P63/mmc ZrNi3(0001) on F-43m BeSe(110)
functional: ML-r²SCAN+rVV10
remark: this method failed a lab check
ideal work of separation: 1.57 J/m^2

orthorhombic ScAlO3(100)/rhombohedral MgTiO3(10-14) interface
functional: ML-r²SCAN+rVV10
remark: this method failed a lab check
ideal work of separation: 2.00 J/m^2

cubic Sc2O3(110)/orthorhombic InGaN2(100) [wurtzite (11-20)] interface
functional: ML-r²SCAN+rVV10
remark: this method failed a lab check
ideal work of separation: 1.59 J/m^2

tetragonal Nb5Si3(101)/orthorhombic Y3Ge5(011) interface
functional: ML-r²SCAN+rVV10
remark: this method failed a lab check
ideal work of separation: 2.95 J/m^2